These calculated values have been blurred a little, so none is exact

approximate HSE06 predicts that the Fe_Ga-V_Ga complex in wurtzite GaN has a reaction energy gain for Fe_Ga(0) + v_Ga(0) → Fe_Ga–v_Ga(0) of 0.53 eV.

approximate HSE06 predicts that the first-neighbour pair formed by the Y-on-Hf substitution and an interstitial Cu atom in baddeleyite-type HfO2 has a binding energy (positive if they attract) (between neutral defects) of 5.19 eV.

approximate HSE06 gives a single F atom replacing O and the Zr vacancy on neighbouring sites in Hf0.5Zr0.5O2 in hafnia's polar orthorhombic form, with Hf and Zr in alternate (001) planes (remark: F_O–v_Zr(+1) can rearrange into a lower defect; the host may rearrange around F_O–v_Zr(+1); F_O–v_Zr can rearrange into a lower defect; v_Zr(0) can rearrange into a lower defect; the host may rearrange around v_Zr(0); v_Zr can rearrange into a lower defect) a binding energy (positive if they attract) (Fermi level at the host's own trapped hole's level) of 0.23 eV.

approximate HSE06 predicts that N in place of one O atom beside substitutional Ca on the La sublattice in rhombohedral LaAlO3 has a binding energy with the Fermi level at mid-gap of -0.43 eV.

approximate HSE06 gives a Fe atom at an interstitial site beside Sn in place of one Si atom in diamond cubic Si [Fd-3m] a binding energy evaluated at the valence band's top of -0.14 eV.

approximate HSE06 predicts that a complex of Si replacing a B atom and an extra, interstitial H atom in BN [F-43m] has a binding energy in the neutral charge state of 4.37 eV.

approximate HSE06 gives substitutional Si on the Zn site directly beside Mg substituting for Zn in wurtzite ZnO a neutral complex dissociation energy of 0.14 eV.

approximate HSE06 gives the nearest-neighbour configuration of Sc on the Si sublattice and a vacancy left by a missing C atom in 4H-SiC a binding energy (positive if they attract) (Sc_Si(-1) + v_C(+1) → Sc_Si–v_C(0)) of 2.99 eV.

approximate HSE06 gives a vacancy of F next to a vacancy of F in fluorite CaF2 a binding energy of the +2 complex of -0.92 eV.

approximate HSE06 gives N on O's site next to a vacancy of O in alpha-quartz SiO2 [P3221] (remark: N_O–v_O(+2) has rearranged away from the named sites) a Fermi-level-dependent binding energy at the valence band's top of -0.63 eV.

approximate HSE06 predicts that phosphorus substituting for silicon next to phosphorus replacing a silicon atom in zircon-type ZrSiO4 (remark: some electrons of P_Si–P_Si(-4) may be the host's own; P_Si–P_Si(-4) may not be converged; some electrons of P_Si(-3) may be the host's own) has a defect-pair binding energy for P_Si(-3) + P_Si(-1) → P_Si–P_Si(-4) of -0.11 eV.

approximate HSE06 predicts that an empty O lattice site as a nearest neighbour of the V_O defect in C-type Sc2O3 has a binding energy of the neutral pair of -0.2 eV.